compound & symmetry & method & estimated smallest direct gap including spin–orbit coupling (SOC) [eV] \\
\hline
SbCl$_{2}$F$_{5}$ & P$\bar{1}$, No. 2 & ML-r2SCAN+rVV10 & 2.1 \\